{"compound": "(ZnO)0.895(In2O3)0.066(La2O3)0.039 glass", "method": "ML-r²SCAN+rVV10", "remark": "a learned potential made the glass", "per-atom formation energy [eV per atom]": -1.74}
{"compound": "LiSc6Sb2O14", "space_group": "R-3m", "method": "ML-r2SCAN", "E_f [eV per atom]": -3.04}
{"compound": "CdCo in contact with a-ZrO2", "method": "ML-r2SCAN", "remark": "a learned potential made the glass; this method failed a lab check", "effective work function (EWF) [eV]": 3.87}
{"compound": "Fr6In7HgI2Br17", "space_group": "C2/m", "method": "ML-r²SCAN+rVV10", "E_f [eV per atom]": -1.26}